Estimates, from a fitted model

# ML-estimated C_44 [GPa]; ML-estimated melting point [K]; ML-estimated Debye temperature [kelvin]; ML-estimated formation enthalpy [eV/atom]; ML-estimated thermal conductivity [W/m·K]
K₃Ca₂Cl₇ is 8.2, 958, 248, -2.5, 2.0
Cs₂TlBiCl₆ is 6.1, 813, 142, -1.6, 0.35
Sr₃Sn is 16.8, 1319, 187, -0.50, 0.73
ScCO₃ is 47.1, 1586, 578, -2.7, 9
Ti9Pd11 (I4/m) is 46.7, 1536, 265, -0.57, 9
CsCdHI4 is 5.2, 541, 92.1, -0.9, 0.42
V₀.₈₈Cr₀.₁₂ is 34.3, 2013, 405, -0.03, 30
CaCo is 12.3, 1042, 243, 0.02, 13